Calculated results with some random noise added

AlN (P63mc), migration of interstitial Ga, wurtzite, charge +1
functional: approximate HSE06
migration barrier (within the (0 0 1) plane): 0.04 eV

SrTiO3 (I4/mcm), diffusing He interstitials with charge 0, tetragonal
functional: approximate r2SCAN
migration barrier (in all three dimensions): 1.06 eV

SiGe (F-43m), interstitial Li atoms in charge state +1, ordered zinc-blende
functional: approximate r2SCAN
diffusion barrier (in all three dimensions): 0.79 eV

Si (Fd-3m), In_Si–V_Si pair carrying total charge 0, diamond-cubic, unpaired electrons: 1
functional: approximate HSE06
hopping barrier for long-range diffusion (in all three dimensions): 2.37 eV

HfZrO4, interstitial Sb atom carrying total charge +5, ordered ferroelectric
functional: approximate r2SCAN
remark: The r2SCAN search in the smaller supercell gave a path whose top lies 0.3 eV above this path's highest saddle in that same cell; In r2SCAN the search met a form with two or more host atoms on other elements' sites, 2.4 eV under the path's top
hopping barrier for long-range diffusion (within the (0 1 0) plane): 2.62 eV

InGaAs2, interstitial Si in charge state +2, ordered zinc-blende
functional: approximate r2SCAN
activation energy for migration (within the (0 0 1) plane): 0.7 eV

Si3N4 (P63/m), interstitially diffusing Mn with charge +2, β-phase, unpaired electrons: 5
functional: approximate r2SCAN
activation energy for migration (along [0 0 1]): 0.03 eV

rutile SnO2, F interstitial in the -1 charge state
functional: approximate HSE06
diffusion barrier (along [0 0 1]): 0.13 eV

BN (F-43m), +4 state of mobile interstitial Zr, zinc-blende
functional: approximate HSE06
remark: In r2SCAN a form with the displaced host atom further from the guest, or the host further rearranged, lies up to 0.6 eV below the lowest compact form
kinetic barrier to long-range diffusion (in all three dimensions): 3.91 eV

tetragonal ZrO2, interstitially diffusing Zn, q = 0
functional: approximate r2SCAN
remark: The r2SCAN search in the smaller supercell gave a path whose top lies 0.3 eV above this path's highest saddle in that same cell; With this defect the whole of the smaller supercell can distort from the tetragonal structure, and fall in r2SCAN by 1.5 eV; The lowest form's or the saddle's largest moves, in the smaller cell and then in HSE06, add up to over 0.8 Å, so HSE06's value is less sure
rate-limiting migration barrier (within the (0 0 1) plane): 1.27 eV

α-quartz SiO2, +1 state of diffusing Fe interstitials, unpaired electrons: 3
functional: approximate HSE06
migration barrier (along [0 0 1]): 0.36 eV

BAs (F-43m), Ag interstitial carrying total charge +1, zinc-blende
functional: approximate r2SCAN
migration barrier (in all three dimensions): 1.12 eV

GaN, interstitially diffusing Ni [+2], wurtzite, unpaired electrons: 2
functional: approximate r2SCAN
kinetic barrier to long-range diffusion (within the (0 0 1) plane): 1.64 eV

rhombohedral LaAlO3, Cr(i) in the +2 charge state, unpaired electrons: 4
functional: approximate r2SCAN
migration barrier (in all three dimensions): 1.93 eV